Output of a DFT surrogate for possibly hypothetical materials.

LiZnSiB6 in Cmce was studied in ML-DFT-r2SCAN, where its mass per unit volume equals 3.14 g/cc.
RaVO3 in Pm-3m was studied in ML-DFT-r2SCAN, where its mass per unit volume equals 8.43 g/cc.